A fitted model's guesses for materials that may not exist (not simulated directly).

Ga2NiS4 (space group P-3m1) was studied in ML-r2SCAN+rVV10 (remark: without LO-TO splitting), where its highest optical phonon frequency at Γ equals 449 cm^-1. Within ML-r2SCAN+rVV10, amorphous zinc silicon aluminum gallium oxide (Zn0.84Si0.07Al0.07Ga0.02O1.115) (remark: a learned potential made the glass) is found to have a density of 5.04 g/cm^3.